compound & theory & result \\
\hline
Fm$\bar{3}$m CaF$_{2}$(111)/I$\bar{4}$2d CuInSe$_{2}$(110) heterojunction & ML-r2SCAN+rVV10 with HSE06 band edges & VBO (CaF$_{2}$ relative to CuInSe$_{2}$) -5.04 eV \\
R$\bar{3}$m Sr$_{2}$NBr(10$\bar{1}$1)/Fm$\bar{3}$m SrF$_{2}$(111) heterojunction & ML-r2SCAN+rVV10 with HSE06 band edges & VBO (Sr$_{2}$NBr relative to SrF$_{2}$) 5.71 eV \\
C2/c LuNbO$_{4}$(22$\bar{1}$)/P4$_{2}$/mnm MnF$_{2}$(100) heterojunction & ML-r2SCAN+rVV10 with HSE06 band edges & VBO (LuNbO$_{4}$ relative to MnF$_{2}$) -0.91 eV \\
Cmc2$_{1}$ Cs$_{2}$Se$_{3}$(010)/I4$_{1}$/amd BaCu$_{2}$O$_{2}$(112) heterojunction & ML-r2SCAN+rVV10 with HSE06 band edges & VBO (Cs$_{2}$Se$_{3}$ relative to BaCu$_{2}$O$_{2}$) -0.15 eV \\
I41/a CaZnF4(001) on R-3m CaCN2(01-12) & ML-r2SCAN+rVV10 with HSE06 band edges & VBO (CaZnF$_{4}$ relative to CaCN$_{2}$) -4.10 eV \\
Fm$\bar{3}$m MgO(100)/I$\bar{4}$2d CuInS$_{2}$(101) heterojunction & ML-r2SCAN+rVV10 with HSE06 band edges & VBO (MgO relative to CuInS$_{2}$) -1.18 eV \\
Pm-3m KZnF3(100) on I-42d CuInSe2(103) & ML-r2SCAN+rVV10 with HSE06 band edges & VBO (KZnF$_{3}$ relative to CuInSe$_{2}$) -3.07 eV \\
Pnma CaTiO$_{3}$(010)/C2/c ZrMo$_{2}$O$_{8}$(20$\bar{1}$) heterojunction & ML-r2SCAN+rVV10 with HSE06 band edges & VBO (CaTiO$_{3}$ relative to ZrMo$_{2}$O$_{8}$) 1.06 eV \\
Pnma Ca$_{3}$SiO(100)/Pm$\bar{3}$m BaSnO$_{3}$(100) heterojunction & ML-r2SCAN+rVV10 with HSE06 band edges & VBO (Ca$_{3}$SiO relative to BaSnO$_{3}$) 3.53 eV \\
R-3 BaSnF6(10-10) on P41212 TeO2(100) & ML-r2SCAN+rVV10 with HSE06 band edges & VBO (BaSnF$_{6}$ relative to TeO$_{2}$) -4.34 eV \\
Fm$\bar{3}$m CaF$_{2}$(111)/Pm$\bar{3}$m SrTiO$_{3}$(100) heterojunction, lattice match 3 & ML-r2SCAN+rVV10 with HSE06 band edges & VBO (CaF$_{2}$ relative to SrTiO$_{3}$) -2.94 eV \\
I4$_{1}$/a SrWO$_{4}$(001)/6H SiC(0001)A heterojunction, lattice match 2 & ML-r2SCAN+rVV10 with HSE06 band edges & VBO (SrWO$_{4}$ relative to SiC) -3.32 eV \\
C2/m Al2O3(100) on Cmc21 SrBi2Ta2O9(100) & ML-r2SCAN+rVV10 with HSE06 band edges & VBO (Al$_{2}$O$_{3}$ relative to SrBi$_{2}$Ta$_{2}$O$_{9}$) 0.14 eV \\
R$\bar{3}$c Al$_{2}$O$_{3}$(01$\bar{1}$2)/Pnma BaCu$_{2}$S$_{2}$(101) heterojunction & ML-r2SCAN+rVV10 with HSE06 band edges & VBO (Al$_{2}$O$_{3}$ relative to BaCu$_{2}$S$_{2}$) -3.37 eV \\
Pca2$_{1}$ HfO$_{2}$(110)/F$\bar{4}$3m GaAs(110) heterojunction & ML-r2SCAN+rVV10 with HSE06 band edges & VBO (HfO$_{2}$ relative to GaAs) -3.59 eV \\
Fm$\bar{3}$m NaF(100)/Fm$\bar{3}$m PbSe(111) heterojunction & ML-r2SCAN+rVV10 with HSE06 band edges & VBO (NaF relative to PbSe) -4.80 eV \\